Crystal	Functional	γ_int [J m-2]
V3Si2 on CdZnTe2(001)	ML-r2SCAN	1.47